Estimated by a model fitted to DFT

Calculations on orthorhombic YBO₃(100) with a tetragonal HgCdTe₂(100) [zincblende (110)] overlayer with estimated r2SCAN+rVV10 yield a W_sep of 0.85 J/m².

With estimated r2SCAN+rVV10, we obtain for R-3m Bi2Se3(0001) on P4/nmm LiOH(001) a W_sep of 0.18 J/m².

Calculations on tetragonal CdSnAs₂(110) with a tetragonal BaTiO₃(210) overlayer with estimated r2SCAN+rVV10 yield a W_sep of 0.85 J/m².

Calculations on cubic AgCl(100) with a cubic LiGa(100) overlayer with estimated r2SCAN+rVV10 (remark: this method failed a lab check: work of separation) yield a W_sep of 1.23 J/m².

With estimated r2SCAN+rVV10, we obtain for monoclinic Cu₆Sn₅(110) with a tetragonal Ni₃P(101) overlayer a W_sep of 2.55 J/m².

With estimated r2SCAN+rVV10, we obtain for Fm-3m Cu(110) on P2/c InTaO4(010) (remark: this method failed a lab check: work of separation) a W_sep of 1.44 J/m².

Calculations on orthorhombic Zr₂Se(110) with a cubic Th(100) overlayer with estimated r2SCAN+rVV10 yield a W_sep of 2.57 J/m².

With estimated r2SCAN+rVV10, we obtain for hexagonal InN(112̄0) with a tetragonal GeO₂(110) overlayer a W_sep of 1.17 J/m².

Calculations on hexagonal Lu(101̄1) with a hexagonal Mg(0001) overlayer with estimated r2SCAN+rVV10 yield a W_sep of 1.92 J/m².

Calculations on cubic GaSb(100) with a cubic BaSnO₃(100) overlayer with estimated r2SCAN+rVV10 yield a W_sep of 1.71 J/m².

With estimated r2SCAN+rVV10, we obtain for orthorhombic NiGe(011) with a cubic Co₂MnSi(111) overlayer a W_sep of 3.61 J/m².

Calculations on cubic ZrRh₃(110) with a cubic NdPt₂(111) overlayer with estimated r2SCAN+rVV10 yield a W_sep of 4.09 J/m².

Calculations on Im-3m Cs(110) on Pm-3m HoHg(100) with estimated r2SCAN+rVV10 yield a W_sep of 0.78 J/m².

Calculations on cubic Co₂MnSi(211) with a cubic Al(100) overlayer with estimated r2SCAN+rVV10 yield a W_sep of 3.48 J/m².

Calculations on tetragonal BaS₃(001) with an orthorhombic SrIn₂O₄(001) overlayer with estimated r2SCAN+rVV10 yield a W_sep of 0.87 J/m².

With estimated r2SCAN+rVV10, we obtain for rhombohedral CdCN₂(112̄0) with a rhombohedral LaCuO₃(011̄2) overlayer (remark: this method failed a lab check: work of separation) a W_sep of 1.17 J/m².

Calculations on P42/mbc SeO2(100) on R-3m B(10-11) with estimated r2SCAN+rVV10 yield a W_sep of 1.55 J/m².

Calculations on Fm-3m Fe3Al(100) on P63mc MoN(10-10) with estimated r2SCAN+rVV10 yield a W_sep of 4.3 J/m².

With estimated r2SCAN+rVV10, we obtain for tetragonal Sr₄As₂O(101) with a hexagonal BaAgSb(0001) overlayer a W_sep of 1.05 J/m².

Calculations on cubic Pd(100) with a hexagonal Tl(0001) overlayer with estimated r2SCAN+rVV10 yield a W_sep of 2.76 J/m².

Calculations on cubic PrPt₂(100) with an orthorhombic PdGe(011) overlayer with estimated r2SCAN+rVV10 yield a W_sep of 2.77 J/m².

With estimated r2SCAN+rVV10, we obtain for cubic SrS(100) with a cubic YbHg(111) overlayer (remark: this method failed a lab check: work of separation) a W_sep of 0.83 J/m².

Calculations on Fm-3m ScB12(100) on Im-3m Nb(100) with estimated r2SCAN+rVV10 yield a W_sep of 5.16 J/m².

With estimated r2SCAN+rVV10, we obtain for cubic HoRh(111) with an orthorhombic PtGe₂(110) overlayer a W_sep of 3.14 J/m².

With estimated r2SCAN+rVV10, we obtain for cubic RbI(100) with a monoclinic CuAl(112̄) overlayer (remark: this method failed a lab check: work of separation) a W_sep of 0.43 J/m².

Calculations on orthorhombic P(010) with a trigonal HfSe₂(0001) overlayer with estimated r2SCAN+rVV10 yield a W_sep of 0.3 J/m².

Calculations on orthorhombic TaNi₃(010) with a cubic NiAl(110) overlayer with estimated r2SCAN+rVV10 yield a W_sep of 4.27 J/m².

With estimated r2SCAN+rVV10, we obtain for cubic LiZn(100) with an orthorhombic AuSn₄(010) overlayer a W_sep of 1.62 J/m².

Calculations on tetragonal MoSi₂(001) with a monoclinic CoGe(100) overlayer with estimated r2SCAN+rVV10 yield a W_sep of 3.03 J/m².

Calculations on cubic HfO₂(110) with a tetragonal Gd₂BiO₂(001) overlayer with estimated r2SCAN+rVV10 (remark: this method failed a lab check: work of separation) yield a W_sep of 2.13 J/m².

With estimated r2SCAN+rVV10, we obtain for tetragonal Mo₂B(101) with a hexagonal Ho(101̄0) overlayer a W_sep of 3.93 J/m².

Calculations on hexagonal GaS(0001) with an orthorhombic Ag₃PS₄(100) overlayer with estimated r2SCAN+rVV10 yield a W_sep of 0.27 J/m².